Q: What does ML-r2SCAN give for Sr3O4 in Pbam (at 300 K)?
A: The lattice thermal conductivity in 100 nm grains is 2.85 W/(m K).

Q: What does ML-r2SCAN give for Ag2Au3Pd16Te in #6?
A: The states at Fermi level with spin-orbit coupling is 0.88 per eV per atom.

Q: What does ML-HSE06 give for antimony sulfoiodide in #62?
A: The birefringence is 0.797.

Q: What does ML-HSE06 give for K2NaBAs2 in Ibam?
A: The reflectance below the gap is 0.143.

Q: What does ML-r²SCAN+rVV10 give for Ba8NiIn2 in C2/m?
A: The cohesive energy with spin-orbit coupling is 2.66 eV/atom.

Task: estimate the ML-r2SCAN result for VCu4Au5 in P4/mmm (remark: probably metallic, and in good metals electrons carry most of the heat).
Answer: minimum lattice thermal conductivity 0.643 W/(m K)

Q: What does ML-r2SCAN give for LaMgMnPd2 in I-4m2?
A: The sunlight absorbed by an opaque piece is 40.0 %.

Q: What does ML-r2SCAN give for BEuIr5Pd3Ru in #8?
A: The interband ε2 (0.5 eV) is 132.

Q: What does ML-r²SCAN+rVV10 give for a-AlLaSiSrOxNy (Al:La:Si:Sr = 48:24:21:7, O:N = 83:17) (remark: a learned potential made the glass)?
A: The mean coordination of the cations is 5.00.

Q: What does ML-r2SCAN give for ErGe4Pr3Rh4 in #1?
A: The interband ε2 (3 eV) is 12.9.

Task: estimate the ML-r²SCAN+rVV10 result for Al2Sr in #11.
Answer: permittivity at 633 nm (ε2) 28.7

Task: estimate the ML-HSE06 + spin-orbit coupling result for the interface of Ge0.1875Si0.8125 with Ga0.625Al0.375As, (001) orientation, at the in-plane lattice constant of Si.
Answer: estimated second layer's gap 1.33 eV

Task: estimate the ML-r2SCAN result for F6InSc in #163.
Answer: electron mass (along c) 0.73 m_e

Task: estimate the ML-r2SCAN result for Fe3IrLa8Ti12 in #72.
Answer: reflectance (550 nm) 58.4 %

Task: estimate the ML-r2SCAN result for In2Si6Zn in #189.
Answer: bulk over shear modulus 2.08

Task: estimate the ML-r²SCAN+rVV10 result for Ba2CaTe3 in #164.
Answer: minimum lattice thermal conductivity 0.367 W/(m K)